{"compound": "palmierite-type Sr3V2O8(0001)/rhombohedral GeTe(11-20) stack", "method": "ML-r2SCAN+rVV10 with HSE06 band edges", "VBO (Sr3V2O8 relative to GeTe) [eV]": -1.95}
{"compound": "I-42m Zr3GeO8(101) on P63/mmc LaSeF(10-12)", "method": "ML-r2SCAN+rVV10 with HSE06 band edges", "VBO (Zr3GeO8 relative to LaSeF) [eV]": -2.20}
{"compound": "cubic PbSe(110)/hexagonal CaAgP(10-10) stack", "method": "ML-r2SCAN+rVV10 with HSE06 band edges", "VBO (PbSe relative to CaAgP) [eV]": -0.93}
{"compound": "hexagonal InN(10-10)/trigonal HfS2(0001) stack", "method": "ML-r2SCAN+rVV10 with HSE06 band edges", "VBO (InN relative to HfS2) [eV]": 0.61}
{"compound": "zinc-blende BeTe(110)/cubic KHgF3(100) stack", "method": "ML-r2SCAN+rVV10 with HSE06 band edges", "VBO (BeTe relative to KHgF3) [eV]": 1.69}
{"compound": "orthorhombic GeS(100)/CaFe2O4-type SrY2O4(001) stack", "method": "ML-r2SCAN+rVV10 with HSE06 band edges", "VBO (GeS relative to SrY2O4) [eV]": 2.51}
{"compound": "half-Heusler YNiSb(110)/tetragonal HfO2(001) stack, lattice match 2", "method": "ML-r2SCAN+rVV10 with HSE06 band edges", "VBO (YNiSb relative to HfO2) [eV]": 4.71}
{"compound": "hexagonal Si3N4(10-10)/cubic MnSe(100) stack", "method": "ML-r2SCAN+rVV10 with HSE06 band edges", "VBO (Si3N4 relative to MnSe) [eV]": -1.91}
{"compound": "pyrochlore Ca2Ta2O7(100)/antifluorite Mg2Si(110) stack", "method": "ML-r2SCAN+rVV10 with HSE06 band edges", "VBO (Ca2Ta2O7 relative to Mg2Si) [eV]": -2.75}
{"compound": "tetragonal Cu2ZnGeS4(001)/cubic CdSe(111)A stack", "method": "ML-r2SCAN+rVV10 with HSE06 band edges", "VBO (Cu2ZnGeS4 relative to CdSe) [eV]": 0.06}
{"compound": "orthorhombic Ca3AsN(110)/hexagonal MgTe(10-10) stack", "method": "ML-r2SCAN+rVV10 with HSE06 band edges", "VBO (Ca3AsN relative to MgTe) [eV]": 1.90}
{"compound": "pyrochlore Ca2Ta2O7(100)/cubic CdS(111)A stack", "method": "ML-r2SCAN+rVV10 with HSE06 band edges", "VBO (Ca2Ta2O7 relative to CdS) [eV]": 0.12}
{"compound": "orthorhombic LaYO3(001)/c-BN(110) stack", "method": "ML-r2SCAN+rVV10 with HSE06 band edges", "VBO (LaYO3 relative to BN) [eV]": -1.04}
{"compound": "cubic KMgF3(100)/tetragonal SnO2(100) stack", "method": "ML-r2SCAN+rVV10 with HSE06 band edges", "VBO (KMgF3 relative to SnO2) [eV]": -1.62}
{"compound": "rhombohedral CuInO2(01-12)/trigonal MgI2(0001) stack", "method": "ML-r2SCAN+rVV10 with HSE06 band edges", "VBO (CuInO2 relative to MgI2) [eV]": 1.47}
{"compound": "tetragonal SrWO4(001)/orthorhombic AlInN2(100) [wurtzite (11-20)] stack", "method": "ML-r2SCAN+rVV10 with HSE06 band edges", "VBO (SrWO4 relative to AlInN2) [eV]": -2.32}
{"compound": "rhombohedral MoS2(0001)/trigonal Ag2BaS2(10-11) stack, lattice match 2", "method": "ML-r2SCAN+rVV10 with HSE06 band edges", "VBO (MoS2 relative to Ag2BaS2) [eV]": -0.47}
{"compound": "tetragonal CuInSe2(110)/cubic La2Hf2O7(110) stack", "method": "ML-r2SCAN+rVV10 with HSE06 band edges", "VBO (CuInSe2 relative to La2Hf2O7) [eV]": 2.45}
{"compound": "cubic AgCl(100)/orthorhombic InI(001) stack", "method": "ML-r2SCAN+rVV10 with HSE06 band edges", "VBO (AgCl relative to InI) [eV]": -0.97}
{"compound": "hexagonal BN(0001)/tetragonal CdGeAs2(101) stack", "method": "ML-r2SCAN+rVV10 with HSE06 band edges", "VBO (BN relative to CdGeAs2) [eV]": -2.09}
{"compound": "fergusonite NdNbO4(22-1)/hexagonal InN(10-10) stack", "method": "ML-r2SCAN+rVV10 with HSE06 band edges", "remark": "4f levels left out", "VBO (NdNbO4 relative to InN) [eV]": -1.92}
{"compound": "triclinic Te3SeO8(001)/tetragonal Ba2ZrO4(001) stack", "method": "ML-r2SCAN+rVV10 with HSE06 band edges", "VBO (Te3SeO8 relative to Ba2ZrO4) [eV]": -0.49}
{"compound": "orthorhombic GeS(100)/M'-GdTaO4(001) stack", "method": "ML-r2SCAN+rVV10 with HSE06 band edges", "remark": "4f levels left out", "VBO (GeS relative to GdTaO4) [eV]": 3.48}
{"compound": "P-4m2 Ga2AsP(100) [zincblende (110)] on P63/mmc WS2(0001)", "method": "ML-r2SCAN+rVV10 with HSE06 band edges", "VBO (Ga2AsP relative to WS2) [eV]": 0.10}